Neural-network predictions for known or invented materials:

Mg2SiO4 (Pmma), (001) surface, from the bulk band edges
functional: ML-r2SCAN meta-GGA
ionization potential: 7.36 eV

orthorhombic SrSe<sub>2</sub>O<sub>5</sub> (strontium diselenite) (Pbcn, No. 60), (110) surface, from the bulk band edges
functional: ML-r2SCAN meta-GGA
ionization potential: 6.40 eV

trigonal Zn<sub>2</sub>V<sub>3</sub>O<sub>8</sub>(10-10) slab (P31c, No. 159), from the bulk band edges
functional: ML-r2SCAN meta-GGA
ionization potential: 5.79 eV

monoclinic Au<sub>3</sub>SnP<sub>7</sub>(110) slab (P2<sub>1</sub>/m, No. 11), from the bulk band edges
functional: ML-r2SCAN meta-GGA
ionization potential: 4.79 eV

monoclinic ordered GeS<sub>0.75</sub>Se<sub>0.25</sub>(110) slab (P2/c, No. 13), from the bulk band edges
functional: ML-r2SCAN+rVV10
ionization potential: 4.95 eV

tetragonal Ba<sub>3</sub>Tb<sub>2</sub>BrClO<sub>5</sub>(103) slab (I4/mmm, No. 139), from the bulk band edges
functional: ML-r2SCAN meta-GGA
remark: 4f levels left out
ionization potential: 3.94 eV

scheelite RaMoO<sub>4</sub>(001) slab, from the bulk band edges
functional: ML-HSE06 hybrid DFT
ionization potential: 7.95 eV

tetragonal ordered Hg<sub>0.2</sub>Cd<sub>0.8</sub>S(210) slab (I-4, No. 82), from the bulk band edges
functional: ML-HSE06 hybrid DFT
ionization potential: 6.54 eV

CaAgSeF (P1), (001) surface, from the bulk band edges
functional: ML-HSE06 hybrid DFT
ionization potential: 5.93 eV

In5Ru2O12 (C2/m), (100) surface, from the bulk band edges
functional: ML-r2SCAN meta-GGA
ionization potential: 5.35 eV

C8H6BrNS (P212121), (103) surface, from the bulk band edges
functional: ML-HSE06 hybrid DFT
ionization potential: 6.11 eV

monoclinic Na<sub>2</sub>BaCa(PO<sub>4</sub>)<sub>2</sub>(11-1) slab (C2/c, No. 15), from the bulk band edges
functional: ML-HSE06 hybrid DFT
ionization potential: 6.13 eV

monoclinic Cu<sub>2</sub>(OH)<sub>3</sub>Cl (tribasic copper chloride) (P2<sub>1</sub>/m, No. 11), (001) surface, from the bulk band edges
functional: ML-r2SCAN+rVV10
ionization potential: 5.67 eV

orthorhombic Na<sub>3</sub>P<sub>11</sub>(001) slab (Pbcn, No. 60), from the bulk band edges
functional: ML-r2SCAN meta-GGA
ionization potential: 4.72 eV

orthorhombic PdSiS<sub>3</sub>(011) slab (Pmma, No. 51), from the bulk band edges
functional: ML-HSE06 hybrid DFT
ionization potential: 6.51 eV

GaAlP2 (I-42d), (101) surface, from the bulk band edges
functional: ML-HSE06 hybrid DFT
ionization potential: 5.67 eV

Mg2GaAsN4 (Pmn21), (110) surface, from the bulk band edges
functional: ML-r2SCAN meta-GGA
ionization potential: 4.86 eV

Rb4Ge(Se2S6)2 (C2/c), (110) surface, from the bulk band edges
functional: ML-r2SCAN+rVV10
ionization potential: 5.19 eV

Sr2LaSi4BiO13 (P-3), (11-22) surface, from the bulk band edges
functional: ML-HSE06 hybrid DFT
ionization potential: 7.33 eV

NASICON NaSn<sub>2</sub>(PO<sub>4</sub>)<sub>3</sub>(10-11) slab (R-3c, No. 167), from the bulk band edges
functional: ML-HSE06 hybrid DFT
ionization potential: 8.83 eV

AuRbTiTe3 (C2/m), (010) surface, from the bulk band edges
functional: ML-HSE06 hybrid DFT
ionization potential: 4.52 eV

triclinic Ge<sub>2</sub>ON<sub>2</sub>(-111) slab (P-1, No. 2), from the bulk band edges
functional: ML-HSE06 hybrid DFT
ionization potential: 7.89 eV

RuAsTe (Pnma), (101) surface, from the bulk band edges
functional: ML-r2SCAN+rVV10
ionization potential: 4.90 eV

rhombohedral ordered Ga<sub>0.5</sub>Al<sub>0.5</sub>As(11-20) slab (R3m, No. 160), from the bulk band edges
functional: ML-HSE06 hybrid DFT
ionization potential: 5.52 eV